## SrAg4Ga [Cmmm]
ML-r2SCAN results
R_min at the reflectivity dip: 57 %

## LaIrSn [P63/mmc]
ML-r2SCAN results
R_min at the reflectivity dip: 42 %

## dysprosium disulfide (DyS2) [Fd-3m]
ML-r2SCAN results
R_min at the reflectivity dip: 8 %

## La4SbSe2S [P2/m]
ML-r²SCAN+rVV10 results
R_min at the reflectivity dip: 15 %

## YAuSn [Pnma]
ML-r2SCAN results
R_min at the reflectivity dip: 48 %

## HfPdAu2 [Pmmn]
ML-r2SCAN results
R_min at the reflectivity dip: 42 %

## LaSc5GaNi5Se14 [Immm]
ML-r2SCAN results
R_min at the reflectivity dip: 31 %

## Pd2MnIn [P4/mmm]
ML-r2SCAN results
R_min at the reflectivity dip: 43 %

## VMo2Re [Immm]
ML-r2SCAN results
R_min at the reflectivity dip: 56 %

## YSiAs3 [Pbca]
ML-r2SCAN results
R_min at the reflectivity dip: 35 %

## Ti2Al [I4/mcm]
ML-r2SCAN results
R_min at the reflectivity dip: 49 %

## YMgSi [I4/mmm]
ML-r2SCAN results
R_min at the reflectivity dip: 42 %

## Ca3HfIn3Ni13P7 [P4/mmm]
ML-r2SCAN results
R_min at the reflectivity dip: 39 %

## Sc2Pd4BiSb3 [P-4m2]
ML-r2SCAN results
R_min at the reflectivity dip: 46 %

## La4SiBiN [Cmcm]
ML-r²SCAN+rVV10 results
R_min at the reflectivity dip: 35 %

## MgCoRuP2 [I-4m2]
ML-r2SCAN results
R_min at the reflectivity dip: 38 %

## ordered Mg1.5Zn4.5Al [Immm]
ML-r2SCAN results
R_min at the reflectivity dip: 74 %

## Nb7Al29GaCu35Au [I4/mmm]
ML-r2SCAN results
R_min at the reflectivity dip: 54 %

## Ca4ZrZnSn3Ir5 [Pmc21]
ML-r2SCAN results
R_min at the reflectivity dip: 43 %

## TiRh6Ag5 [P-4m2]
ML-r2SCAN results
R_min at the reflectivity dip: 61 %

## LaAgPdAu [Fm-3m]
ML-r2SCAN results
R_min at the reflectivity dip: 35 %

## Ba2PtGaB [P21/m]
ML-r²SCAN+rVV10 results
R_min at the reflectivity dip: 34 %

## Sc3IrAl3Ge2 [P-62m]
ML-r2SCAN results
R_min at the reflectivity dip: 45 %

## ZnHfPt2Cu2Sn2 [P-4m2]
ML-r2SCAN results
R_min at the reflectivity dip: 47 %

## CaPtBi [F-43m]
ML-r2SCAN results
R_min at the reflectivity dip: 23 %

## Ag3Ru4Sn4 [I-43m]
ML-r2SCAN results
R_min at the reflectivity dip: 43 %

## Hf3TiNiAs7 [R-3m]
ML-r2SCAN results
R_min at the reflectivity dip: 48 %

## Y3NiRh2 [P-3m1]
ML-r2SCAN results
R_min at the reflectivity dip: 34 %

## ZnGa6Sn [P-1]
ML-r2SCAN results
R_min at the reflectivity dip: 77 %

## Eu5Y5Ga2Bi5 [R3m]
ML-r²SCAN+rVV10 results
R_min at the reflectivity dip: 36 %

## Zr5AgIn3 [P63/mcm]
ML-r2SCAN results
R_min at the reflectivity dip: 44 %

## Ba2PdSn2 [C2/m]
ML-r2SCAN results
R_min at the reflectivity dip: 38 %